Neural-network predictions for possibly hypothetical materials.

[ML-r2SCAN+rVV10 and r2SCAN] C₃₀H₄₄P₂PtS₂ (space group P1̄): h⁺ polaron binding energy = 105 meV
[ML-r2SCAN+rVV10 and r2SCAN] Ba3SrLa2In2Te10 (space group Cmc21): h⁺ polaron binding energy = 27.5 meV
[ML-r2SCAN+rVV10 and r2SCAN] MnZnTeSe (space group P21): h⁺ polaron binding energy = 22.0 meV
[ML-r2SCAN+rVV10 and r2SCAN] Ra5CaS6 (space group C2/m): h⁺ polaron binding energy = 104 meV